a film of LaSeF(10-10) on Nb₂O₅(001) was studied in ML-r²SCAN+rVV10 (remark: this method failed a lab check), where its work of separation equals 0.7 J/m². the junction between β-AlGaO₃ and β-AlIn₀.₅Ga₀.₅O₃ (substrate: β-AlIn₀.₂₅Ga₀.₇₅O₃(010)) was studied in an ML model of a dielectric-dependent hybrid + spin-orbit coupling (remark: this method failed a lab check), where its electron barrier from the first layer into the second equals -1.1 eV. Within ML-r²SCAN, Ba2NbIn in P4mm is found to have an estimated band gap of 0.0 eV. Within ML-r²SCAN+rVV10, amorphous W58Al42 oxide (remark: a learned potential made the glass) is found to have a Young's modulus of 50 GPa.